Estimates for ideal, clean interfaces

When ZrSi2(001) [Cmcm]/Y2Ti2O7(100) [Fd-3m] is calculated with surrogate r²SCAN+rVV10 (remark: this method failed a lab check: work of separation), the separation work is 1.16 J m⁻². When Pnma NiSi(111) on P42/mnm MgF2(100) is calculated with surrogate r²SCAN+rVV10 (remark: this method failed a lab check: work of separation), the separation work is 0.49 J m⁻². We ran surrogate r²SCAN+rVV10 on CoAl(110) [Pm-3m]/PrPt2(111) [Fd-3m] and found that its separation work is 3.11 J m⁻². We ran surrogate r²SCAN+rVV10 on Im-3m Li(111) on F-43m VFeSb(100) (remark: this method failed a lab check: work of separation) and found that its separation work is 1.93 J m⁻². When TaNi2(001) [I4/mmm]/KAs(010) [P2_12_12_1] is calculated with surrogate r²SCAN+rVV10 (remark: this method failed a lab check: work of separation), the separation work is 1.38 J m⁻². When Ta2Ni(110) [I4/mcm]/Zr2Si(101) [I4/mcm] is calculated with surrogate r²SCAN+rVV10, the separation work is 4.47 J m⁻². When P63/mmc Tb(10-10) on P-6m2 NbN(10-10) is calculated with surrogate r²SCAN+rVV10, the separation work is 3.31 J m⁻². We ran surrogate r²SCAN+rVV10 on Ag(110) [Fm-3m]/TiO2(110) [P4_2/mnm] (remark: this method failed a lab check: work of separation) and found that its separation work is 0.81 J m⁻². When Ga(001) [Cmce]/Sc5Si3(0001) [P6_3/mcm] is calculated with surrogate r²SCAN+rVV10, the separation work is 3 J m⁻². When R-3m KTbS2(10-14) on I4/mcm Ba3TiS5(001) is calculated with surrogate r²SCAN+rVV10, the separation work is 0.65 J m⁻². We ran surrogate r²SCAN+rVV10 on KSnAs(10-10) [P6_3mc]/AlAs(100) [F-43m] and found that its separation work is 0.83 J m⁻². When P-4m2 Si3Ge(112) [diamond structure (110)] on Fm-3m SnTe(110) is calculated with surrogate r²SCAN+rVV10, the separation work is 1.06 J m⁻².